# Learned estimates of DFT results

Task: estimate the ML model of a dielectric-dependent hybrid + SOC result for the interface of Pb$_{0.5}$Sr$_{0.5}$ZrO$_3$ with SrGe$_{0.75}$Hf$_{0.25}$O$_3$ (substrate: BaZrO$_3$(001)) (remark: this method failed a lab check).
Answer: conduction-band offset (SrHf$_{0.25}$Ge$_{0.75}$O$_3$ minus Sr$_{0.5}$Pb$_{0.5}$ZrO$_3$) -1.52 eV

Q: What does an ML model of a dielectric-dependent hybrid + SOC give for the interface of strontium stannate with sodium antimonate (substrate: KTa$_{0.25}$Nb$_{0.75}$O$_3$(001)) (remark: this method failed a lab check)?
A: The conduction-band offset (NaSbO$_3$ minus SrSnO$_3$) is -1.66 eV.

Task: estimate the ML model of a dielectric-dependent hybrid + SOC result for Ba0.5Sr0.5Hf0.75Ti0.25O3/KNbO3 on KTaO3(001) (remark: this method failed a lab check).
Answer: conduction-band offset (KNbO$_3$ minus Ba$_{0.5}$Sr$_{0.5}$Hf$_{0.75}$Ti$_{0.25}$O$_3$) -1.53 eV

Q: What does an ML model of a dielectric-dependent hybrid + SOC give for the interface of bismuth scandate with KNb$_{0.5}$Ta$_{0.5}$O$_3$ (substrate: NdScO$_3$(001)) (remark: this method failed a lab check)?
A: The conduction-band offset (KTa$_{0.5}$Nb$_{0.5}$O$_3$ minus BiScO$_3$) is -0.90 eV.

Task: estimate the ML model of a dielectric-dependent hybrid + SOC result for β-AlGaO3/β-Al0.75Ga1.25O3 on β-Al0.75In0.25GaO3(001) (remark: this method failed a lab check).
Answer: conduction-band offset (β-Al$_{0.75}$Ga$_{1.25}$O$_3$ minus β-AlGaO$_3$) -0.27 eV

Task: estimate the ML model of a dielectric-dependent hybrid + SOC result for the interface of β-Ga$_{1.75}$In$_{0.25}$O$_3$ with β-Al$_{0.25}$In$_{0.25}$Ga$_{1.5}$O$_3$ (substrate: β-Al$_{0.25}$Ga$_{1.75}$O$_3$($\bar{2}$01)) (remark: this method failed a lab check).
Answer: conduction-band offset (β-Al$_{0.25}$In$_{0.25}$Ga$_{1.5}$O$_3$ minus β-In$_{0.25}$Ga$_{1.75}$O$_3$) 0.16 eV

Q: What does an ML model of a dielectric-dependent hybrid + SOC give for the interface of Ag$_{0.5}$K$_{0.5}$NbO$_3$ with calcium hafnate (substrate: AgNbO$_3$(001)) (remark: this method failed a lab check)?
A: The conduction-band offset (CaHfO$_3$ minus K$_{0.5}$Ag$_{0.5}$NbO$_3$) is 3.35 eV.

Task: estimate the ML model of a dielectric-dependent hybrid + SOC result for the interface of PbSn$_{0.25}$Zr$_{0.75}$O$_3$ with strontium stannate (substrate: LaScO$_3$(001)) (remark: this method failed a lab check).
Answer: conduction-band offset (SrSnO$_3$ minus PbZr$_{0.75}$Sn$_{0.25}$O$_3$) -0.41 eV

Task: estimate the ML model of a dielectric-dependent hybrid + SOC result for the interface of β-Ga$_{1.25}$Al$_{0.75}$O$_3$ with β-Al$_{1.25}$In$_{0.5}$Ga$_{0.25}$O$_3$ (substrate: β-Al$_{0.25}$Ga$_{1.75}$O$_3$(001)) (remark: this method failed a lab check).
Answer: conduction-band offset (β-Al$_{1.25}$In$_{0.5}$Ga$_{0.25}$O$_3$ minus β-Al$_{0.75}$Ga$_{1.25}$O$_3$) -0.22 eV

Q: What does an ML model of a dielectric-dependent hybrid + SOC give for the interface of β-Al$_{0.25}$In$_{0.5}$Ga$_{1.25}$O$_3$ with β-Ga$_{1.25}$Al$_{0.75}$O$_3$ (substrate: β-AlIn$_{0.5}$Ga$_{0.5}$O$_3$(001)) (remark: this method failed a lab check)?
A: The conduction-band offset (β-Al$_{0.75}$Ga$_{1.25}$O$_3$ minus β-Al$_{0.25}$In$_{0.5}$Ga$_{1.25}$O$_3$) is 0.72 eV.

Task: estimate the ML model of a dielectric-dependent hybrid + SOC result for the interface of KNb$_{0.5}$Ta$_{0.5}$O$_3$ with potassium niobate (substrate: SrSn$_{0.25}$Ti$_{0.75}$O$_3$(001)) (remark: this method failed a lab check).
Answer: conduction-band offset (KNbO$_3$ minus KTa$_{0.5}$Nb$_{0.5}$O$_3$) -0.29 eV

Q: What does an ML model of a dielectric-dependent hybrid + SOC give for K0.5Na0.5TaO3/CaHf0.25Sn0.75O3 on SrTiO3(001) (remark: this method failed a lab check)?
A: The conduction-band offset (CaHf$_{0.25}$Sn$_{0.75}$O$_3$ minus K$_{0.5}$Na$_{0.5}$TaO$_3$) is 1.46 eV.